Estimated by a model fitted to DFT

film of Fm-3m HfC(100) on I-42d AgGaTe2(101) by ML-estimated r2SCAN+rVV10 (remark: this method failed a lab check: work of separation) -> ideal work of separation 0.78 J/m^2
I4/mmm WSi2(110) on P63/mmc Cr2AlC(0001) by ML-estimated r2SCAN+rVV10 -> ideal work of separation 5.27 J/m^2